| Formula | Symmetry | System | Theory | Remark | Result |
|---|---|---|---|---|---|
| monoclinic Sc2Mn3O6 | P2/m, monoclinic | at 300 K | ML-r2SCAN+U | - | isotopically pure lattice thermal conductivity 5.2 W/(m·K) |
| trigonal BaAg2O2 | P-3m1, trigonal | - | ML-HSE | - | predicted Eg 1.73 eV |
| tetragonal Fe2Ni3Zn | P4/mmm, tetragonal | - | ML-r²SCAN | - | plasma frequency ωp 6.25 eV |
| tetragonal Si3Pd2PtS9 | P-4m2, tetragonal | - | ML-HSE | - | predicted Eg 1.71 eV |
| Al-Si-La-O-N glass (cation ratio Al:Si:La = 46:44:10, N/(N+O) = 0.11) | - | - | ML-r²SCAN | a learned potential made the glass | formation energy per atom -2.86 eV/atom |
| Co3GaN | Pm-3m | (111) surface | ML-r²SCAN | - | vacuum work function 5.13 eV |
| Cs2KAuO2 | P42/mnm | - | ML-r2SCAN+rVV10 | - | mh 4.5 m0 |
| Al0.125Ga0.875P/GaP on GaP(110) | - | - | ML-HSE06 + SOC | this method failed a lab check | valence band lineup (Al0.125Ga0.875P measured from GaP) -0.07 eV |
| C7H11NSe8Sr | P-1 | - | ML-r2SCAN+rVV10 | - | shear modulus 5.9 GPa |
| tetragonal Li2HgPbSe4 | I-42m, tetragonal | - | ML-HSE | - | predicted Eg 1.05 eV |
| orthorhombic FeBa2Se2 | Ibam, orthorhombic | - | ML-OFR2 | - | predicted Eg 0.00 eV |
| zircon-type CaCrO4(100) deposited on trigonal BaZnO2(0001) | - | - | ML-r2SCAN+rVV10 with HSE06 band edges | - | valence band lineup (CaCrO4 measured from BaZnO2) -1.99 eV |